Neural-network predictions for possibly hypothetical materials (not simulated directly):

Rh(111)/baddeleyite-type ZrO$_2$(111) interface
functional: ML-r2SCAN+rVV10 with HSE06 band edges
Schottky barrier Φ$_n$: 1.9 eV

MgSe in #216, Se diffusing interstitially, path: the easiest
functional: ML-r2SCAN+rVV10 on a learned potential's paths
diffusion barrier: 0.4 eV

AgGa3P2Se2 in P-4m2, (001) surface, from the bulk band edges
functional: ML-r²SCAN
valence band maximum below the vacuum level: 4.7 eV

Tl2Zn(NO4)2·6H2O in P21/c
functional: ML-HSE06
estimated band gap: 4.3 eV

Fe$_{58}$Co$_{24}$B$_{18}$ metallic glass
functional: ML-r²SCAN
remark: a learned potential made the glass
energy of formation ΔE$_f$: 0.0 eV per atom

amorphous 61.4SrO·12.7Y$_2$O$_3$·18.1HfO$_2$·7.8Al$_2$O$_3$
functional: ML-r2SCAN with HSE06's shift
remark: a learned potential made the glass; this method failed a lab check
estimated Tauc bandgap E$_g$: 4.9 eV

Sn$_5$Ti$_3$ in #123
functional: ML-r2SCAN+rVV10
plasma frequency: 3.3 eV

TaAs(101) (I4$_1$md)/GeSe(001) (Pnma) stack
functional: ML-r2SCAN+rVV10 with HSE06 band edges
remark: this method failed a lab check
Schottky barrier Φ$_n$: 0.8 eV

Ba4In2O7 in P21/c, Ca on O's site
functional: ML-r2SCAN with HSE06 band edges
remark: further charges may be stable
charge-state transition level (0/-1) referenced to the VBM: 3.0 eV

Ag(110) (Fm$\bar{3}$m)/TiNb$_3$O$_6$(11$\bar{2}$0) (R$\bar{3}$) stack
functional: ML-r2SCAN+rVV10 with HSE06 band edges
remark: this method failed a lab check
Schottky barrier Φ$_n$: 0.5 eV

β-In0.25Ga1.75O3/β-In0.5Ga1.5O3 on β-Ga2O3(010)
functional: an ML model of a dielectric-dependent hybrid+SOC
remark: this method failed a lab check
conduction band offset (β-In$_{0.5}$Ga$_{1.5}$O$_3$ relative to β-In$_{0.25}$Ga$_{1.75}$O$_3$): -0.3 eV

AlTi3Tl2 in P63/mmc
functional: ML-r²SCAN
E$_{form}$: -0.1 eV per atom